Estimates from a network trained on simulations (not first-principles results)

YLu3S6 (space group P2_1/m) was studied in ML-r²SCAN, where its vibrational free energy (100 K) equals 31 meV/atom.